Surrogate-model predictions

theta-Al2O3, Cd dopant on an Al site neighboring a Ca dopant on an Al site by ML-predicted HSE06 (remark: shallow levels aren't counted) => (0/-1) CTL above the VBM 1 eV
GeO2 (P3121), Cu migration by the interstitial mechanism, α-quartz, charge 0 by estimated r2SCAN => migration barrier 0.27 eV
cubic Sc2O3 (Ia-3), Be on Sc's site next to P on O's site by estimated HSE06 => complex binding energy for Be_Sc^-1 + P_O^+3 → (Be_Sc-P_O)^+2 (positive means attraction) 3.36 eV
beta-Ga2O3 (#12), O self-interstitial neighboring an I dopant on an O site by estimated HSE06 => complex binding energy for neutral pair from neutral constituents (positive means attraction) 1.63 eV
rutile SnO2 (P42/mnm), Ge on Sn's site next to Zn on Sn's site by estimated HSE06 => complex binding energy for neutral pair from neutral constituents (positive means attraction) 0.4 eV
wurtzite GaN, F dopant on a N site neighboring a C dopant on a Ga site by ML-estimated HSE06 => complex binding energy for C_Ga^+1 + F_N^+2 → (C_Ga-F_N)^+3 (positive means attraction) 0.68 eV
YOF (#166), Be hopping between interstitial positions, rhombohedral, q = +2 by estimated r2SCAN => migration barrier 1.13 eV
TiO2 (#136), Mn hopping between interstitial positions, rutile, q = +2 by estimated r2SCAN => migration barrier 0.76 eV
HfSiO4 (#141), Hf vacancy defect neighboring a Zn dopant on a Hf site by estimated HSE06 => complex binding energy for neutral pair from neutral constituents (positive means attraction) 1.32 eV
hexagonal La2O3, Hf dopant on a La site neighboring a C dopant on an O site by ML-estimated HSE06 => complex binding energy for C_O^0 + Hf_La^+1 → (C_O-Hf_La)^+1 (positive means attraction) 0.86 eV
cubic diamond (C), interstitial Mn neighboring a substitutional Ge dopant by ML-HSE06 => complex binding energy for n-type limit, EF = Ec (positive means attraction) 0.74 eV
AlN (P63mc), Re migration by the interstitial mechanism, wurtzite, charge +1 by ML-estimated r2SCAN => migration barrier 2.3 eV
baddeleyite (ZrO2), interstitial H neighboring interstitial Cu by ML-predicted HSE06 (remark: shallow levels aren't counted) => (+3/+2) CTL above the VBM 2.08 eV
cubic GaSb, N dopant on a Sb site neighboring a Hf dopant on a Ga site by ML-predicted HSE06 (remark: shallow levels aren't counted) => (0/-1) CTL below the CBM 0.1 eV
Y2O3 (Ia-3), Cu migration by the vacancy mechanism, bixbyite, on Y's site, paired with a vacancy of Y, charge -5 by ML-predicted HSE06 => migration barrier 1.99 eV
α-quartz SiO2 (P3221), B on Si's site next to interstitial Cu by surrogate HSE06 => complex binding energy for B_Si^-1 + Cu_i^+1 → (B_Si-Cu_i)^0 (positive means attraction) 1.67 eV